Estimates, from a fitted model

# ML-estimated thermal conductivity [W/(m K)]; ML-estimated bulk modulus [GPa]; ML-estimated melting point [kelvins]; ML-estimated linear thermal expansion coefficient [10⁻⁶/K]; ML-estimated shear modulus [GPa]
Br1 C3 Gd1 N1 O13 P3: 2.95 37.5 918 12.7 19.4
CaCo$_{1.74}$Fe$_{0.26}$Sb$_{2}$: 6.1 67 1248 14.6 37.6
Cr1 Ni1 O2: 43.8 170 1989 8.6 74
Nb2PdS6: 13.0 51 1448 12.5 25.4
LiSr$_{0.98}$La$_{0.02}$Bi: 1.89 33.9 1333 19.4 25.1
Rb$_{2}$Bi$_{3.6}$Sb$_{0.4}$O$_{7}$: 0.82 30.6 994 20.1 16.7
Ir1 Sc1 Sn1 (space group F-43m, no. 216): 9.3 144 1881 10.0 53
Al1 S4 Ta1 (space group C2/m, no. 12): 2.59 42.2 1372 12.1 24.7
Ge3 Li1 Na1 O7: 2.97 74 1273 12.3 38.1
AgYO2: 6.7 116 2044 4.8 33.6
Bi1 Rb1 Te2: 0.68 27.6 1025 22.3 15.4
IrSi$_{0.4}$Ge$_{0.6}$: 11.9 191 1662 11.2 75
Ge1 Sb1 Tm1: 12.7 78 1486 13.1 42.1
Ga1.25Al0.75O3: 9.4 206 1974 6.5 104
La1 O14 Ta5: 2.41 197 1916 5.3 45.3
Cu2 F5 Na1: 2.17 43.5 982 20.2 23.2
TiAsCo (space group F-43m): 19.3 163 1803 9.4 93
Ag1 Bi1 S4 Sn1: 0.59 53 976 13.2 20.1
Sn$_{4.008}$P$_{2.8616}$As$_{0.0584}$: 19.4 51 797 15.1 34.3
C1 Ca1 S5 Te1: 1.20 23.4 782 18.4 11.6
Cd$_{0.94}$Be$_{0.06}$Te: 2.44 42.9 1239 5.9 14.9
As$_{0.97}$Al$_{0.03}$: 3.63 38.8 828 16.5 24.6
Ge5 Sb8 Se24 Tl4: 0.51 25.1 792 15.5 13.1